Crystal, Theory, Remark, Work of separation W_sep [J m-2]
OsO₂(101)/Ca(111) interface, ML-r²SCAN+rVV10, this method failed a lab check, 3.7
K-terminated KMgF₃(001)/Pd(111) interface, ML-r²SCAN+rVV10, this method failed a lab check, 0.4
TeO₂(100)/Sr(111) interface, ML-r²SCAN+rVV10, this method failed a lab check, 3.9
tetragonal zirconia-structured ZrO₂(101)/Os(0001) interface, ML-r²SCAN+rVV10, this method failed a lab check, 1.6